ML estimates for possibly hypothetical materials:

Compound	Symmetry	Case	Method	Remark	Result
Au5ZnTe	Cmcm	-	ML-r²SCAN, from the Fermi surface	-	average plasma frequency 4.73 eV
Y2SiO5(−111)–Cu(111) interface	-	-	ML-r²SCAN+rVV10	this method failed a lab check	interfacial work of separation 0.99 J m-2
BaPt2Si2	I4/mmm	Pt–Si antisite pair, charge: 0	ML-r2SCAN	-	formation energy of a close antisite pair 1.41 eV
Pr2Sn2O7	C2/m	-	ML-r²SCAN, quasi-harmonic to first order	-	r²SCAN orientation-averaged coefficient of linear thermal expansion at 300 K 1.7 ppm/°C
crystalline RuWC2/amorphous HfO2 gate stack, interfacial oxygen 7 nm⁻²	-	-	ML-r2SCAN	a learned potential made the glass; this method failed a lab check	effective gate work function φm,eff 4.63 eV
ZrCo3Ge17	Immm	neutral Co vacancy, Co-rich	ML-r2SCAN	-	formation enthalpy 1.73 eV
ScCuCd2	I4/mmm	-	ML-r2SCAN	-	bulk modulus B 83 GPa
Sr6RuRh6O24	P-6m2	-	ML-PBEsol	-	estimated band gap 0.00 eV